These calculated values have been blurred a little, so none is exact

| Formula | Symmetry | System | Theory | Remark | Result |
|---|---|---|---|---|---|
| monoclinic Ga2O3 | - | first-neighbour pair formed by a single C atom replacing O and a vacant O site | approximate HSE06 | the host may rearrange around C_O–v_O(+4); the host may rearrange around C_O(+2) | reaction energy gain for C_O(+2) + v_O(+2) → C_O–v_O(+4) -0.52 eV |
| diamond cubic Si | - | complex of aluminum replacing a silicon atom and an Al_Si substitution | approximate HSE06 | - | energy released by the reaction Al_Si(-1) + Al_Si(-1) + h⁺ → Al_Si–Al_Si(-1) 0.15 eV |
| monoclinic ZrO2 | - | complex of one N atom in place of a host O atom and a vacancy left by a missing O atom at nearest-neighbour separation | approximate HSE06 | - | 0/-1 level relative to the VBM 3.85 eV |
| HfO2 | Pca21 | O vacancy | approximate HSE06 | - | thermodynamic charge transition level (+1/0) from the valence band 3.68 eV |
| h-BN | - | C on the B sublattice adjacent to a single Si atom replacing B | approximate HSE06 | - | binding energy in the neutral charge state 0.99 eV |
| 4H-SiC | - | first-neighbour pair formed by an extra O atom between lattice sites and a single Mg atom replacing Si | approximate HSE06 | - | binding energy of the pair in charge state -1 1.53 eV |
| Hf0.5Zr0.5O2 in hafnia's polar orthorhombic form, with Hf and Zr in alternate (001) planes | - | gallium atom occupying a hafnium site paired with silicon substituting for hafnium | approximate HSE06 | the host may rearrange around Ga_Hf–Si_Hf(+2); the host may rearrange around Ga_Hf(+1) | complex binding energy, Ga_Hf(+1) + Si_Hf(+1) → Ga_Hf–Si_Hf(+2) 0.4 eV |
| bixbyite In2O3 | - | complex of F in place of one O atom and Zn replacing an In atom | approximate HSE06 | - | energy gain upon F_O(+1) + Zn_In(0) → F_O–Zn_In(+1) 0.17 eV |
| wurtzite GaN | - | complex of lithium on the gallium site and magnesium substituting for gallium | approximate HSE06 | - | ε(-1/-2) referenced to the valence band edge 0.84 eV |
| low quartz (SiO2) | - | B_Si-K_i pair | approximate HSE06 | the host may rearrange around B_Si–K_i(-2); some electrons of B_Si–K_i(-2) may be the host's own | ε(0/-2) referenced to the valence band edge 7.31 eV |
| α-Al2O3 | R-3c | Ge_Al substitution beside Ga in place of one Al atom | approximate HSE06 | - | transition level above valence band (+1/-1) 5.76 eV |
| zinc-blende GaAs | - | single Ga atom replacing As directly beside a single As atom replacing Ga | approximate HSE06 | - | association energy for As_Ga(+2) + Ga_As(-1) → As_Ga–Ga_As(+1) 1.95 eV |
| zinc-blende CdTe | - | Fe in interstitial configuration with charge +2, unpaired electrons: 4 | approximate r2SCAN | The search reached its limit of time before it had tried every likely hop, so a lower path is likelier than usual | migration barrier (in all three dimensions) 0.25 eV |
| Sc2O3 | Ia-3 | +2 state of Ti interstitial, bixbyite, unpaired electrons: 2 | approximate r2SCAN | - | activation energy for migration (in all three dimensions) 2.19 eV |
| InGaZnO4 | P2/m | Be migration by the interstitial mechanism, ordered crystalline, charge +2 | approximate HSE06 | - | long-range migration barrier (along [0 1 0]) 1.01 eV |
| germanium | - | Si occupying one Ge site and one B atom in place of a host Ge atom side by side | approximate HSE06 | - | binding energy (positive if they attract) (B_Ge(-1) + Si_Ge(0) → B_Ge–Si_Ge(-1)) 0.22 eV |
| hexagonal La2O3 | P-3m1 | Sr_La-Zr_La pair | approximate HSE06 | the host may rearrange around Sr_La–Zr_La(-1) | transition level below conduction band (-1/-2) 0.3 eV |